Values estimated by a neural network for real and hypothetical materials

Ti9Nb12Sn2C14 in Fddd; ML-r2SCAN meta-GGA; K_0 209 GPa
MgB2W2Se6S2 in P63/m, Ge on B's site; ML-r²SCAN+rVV10 with HSE06 band edges (remark: further charges may be stable); acceptor ionization energy (0/1−) 1.14 eV
Tc4InAl in Cm; ML-r2SCAN meta-GGA; predicted band gap E_g 0.00 eV
AlSb0.8125As0.1875/Al0.5625Ga0.4375As0.125Sb0.875 heterojunction grown on InAs(001); ML-HSE06+SOC (remark: this method failed a lab check); E_c(Al0.5625Ga0.4375As0.125Sb0.875) - E_c(AlAs0.1875Sb0.8125) 0.05 eV
Mg4Te3S in P1; ML-r2SCAN meta-GGA; r2SCAN-calculated ε_inf 4.81
gallium nitride/amorphous Sr0.7Hf0.3O1.3 interface; ML-r²SCAN with hybrid band edges (remark: a learned potential made the glass; this method failed a lab check); conduction band discontinuity (Sr0.7Hf0.3O1.3 relative to GaN) 1.57 eV
HgZn2MoSe3S in Cm, (010) surface; ML-r²SCAN+rVV10; ionization potential (IP) 5.31 eV
Pm-3m ZrIr3(111) on F-43m ZnS(111)A; ML-r²SCAN+rVV10 (remark: this method failed a lab check); separation work 2.16 J/m^2